{"formula": "Hf3CuPt12", "sg": "P4/mmm", "xc": "ML-r2SCAN", "interband contribution to ε2 at 5 eV": 9.5}
{"formula": "cubic W2MoTc", "sg": "Fm-3m, #225", "xc": "ML-r2SCAN", "interband contribution to ε2 at 5 eV": 21.7}
{"formula": "Sc6CuS5", "sg": "C2/m", "xc": "ML-r²SCAN+rVV10", "interband contribution to ε2 at 5 eV": 5.38}
{"formula": "tetragonal Mn4Pt5Ni", "sg": "P4/mmm, #123", "xc": "ML-r2SCAN", "interband contribution to ε2 at 5 eV": 6.65}
{"formula": "hexagonal MnNiGe", "sg": "P63/mmc, #194", "xc": "ML-r2SCAN", "interband contribution to ε2 at 5 eV": 9.8}
{"formula": "tetragonal InTe2Bi", "sg": "P4/mmm, #123", "xc": "ML-r²SCAN+rVV10", "interband contribution to ε2 at 5 eV": 3.22}
{"formula": "rhombohedral SrCd2Au2Zn2", "sg": "R-3m, #166", "xc": "ML-r2SCAN", "interband contribution to ε2 at 5 eV": 3.76}
{"formula": "Sr2CaSn3Bi6", "sg": "C2/c", "xc": "ML-r2SCAN", "interband contribution to ε2 at 5 eV": 5.17}
{"formula": "monoclinic TiAl4In", "sg": "P21/c, #14", "xc": "ML-r2SCAN", "interband contribution to ε2 at 5 eV": 7.22}
{"formula": "rhombohedral Li6MgGa2", "sg": "R-3m, #166", "xc": "ML-r2SCAN", "interband contribution to ε2 at 5 eV": 3.25}
{"formula": "Ag10GeBiAu4", "sg": "F-43m", "xc": "ML-r2SCAN", "interband contribution to ε2 at 5 eV": 4.52}
{"formula": "monoclinic Ta2Te3", "sg": "P21/m, #11", "xc": "ML-r2SCAN", "interband contribution to ε2 at 5 eV": 11.9}
{"formula": "rhombohedral SrGa2Si2", "sg": "R3m, #160", "xc": "ML-r2SCAN", "interband contribution to ε2 at 5 eV": 8.42}
{"formula": "tetragonal Ba6Mg4Al3Ni4Ag12Sn9", "sg": "I-4, #82", "xc": "ML-r2SCAN", "interband contribution to ε2 at 5 eV": 4.85}
{"formula": "rhombohedral Mg4RhAg2Ca", "sg": "R-3m, #166", "xc": "ML-r2SCAN", "interband contribution to ε2 at 5 eV": 2.93}
{"formula": "ZnRuBi", "sg": "P4/nmm", "xc": "ML-r2SCAN", "interband contribution to ε2 at 5 eV": 10.2}
{"formula": "orthorhombic Ba3Mg4Ga4", "sg": "Immm, #71", "xc": "ML-r2SCAN", "interband contribution to ε2 at 5 eV": 3.87}
{"formula": "trigonal Sr21Li2Tb3Zn12", "sg": "P3m1, #156", "xc": "ML-r2SCAN", "interband contribution to ε2 at 5 eV": 2.78}
{"formula": "orthorhombic LaRh5In2", "sg": "Immm, #71", "xc": "ML-r2SCAN", "interband contribution to ε2 at 5 eV": 6.49}
{"formula": "NdOs4As12", "sg": "Im-3", "xc": "ML-r2SCAN", "interband contribution to ε2 at 5 eV": 16.6}
{"formula": "cubic PuZn3", "sg": "Pm-3m, #221", "xc": "ML-r2SCAN", "interband contribution to ε2 at 5 eV": 8.5}
{"formula": "BaAuSe2", "sg": "I-42d", "xc": "ML-r²SCAN+rVV10", "interband contribution to ε2 at 5 eV": 6.73}
{"formula": "rhombohedral TiInPd6Pt4Au5", "sg": "R-3m, #166", "xc": "ML-r2SCAN", "interband contribution to ε2 at 5 eV": 5.46}
{"formula": "tetragonal YCa2Mg", "sg": "P4mm, #99", "xc": "ML-r2SCAN", "interband contribution to ε2 at 5 eV": 3.08}